Mg<sub>2</sub>CdTeO<sub>6</sub> (space group R3), (10-14) facet by ML-r2SCAN meta-GGA → surface formation energy 1.37 J m⁻²
LuFe<sub>2</sub>Si<sub>2</sub> (space group I4/mmm), (116) facet by ML-r2SCAN meta-GGA → surface formation energy 1.90 J m⁻²